Learned estimates of DFT results (not first-principles results).

1. La24Sc6Ga2FeN3 [I4mm, no. 107]: ML-r2SCAN elastic anisotropy index Aᵁ 0.30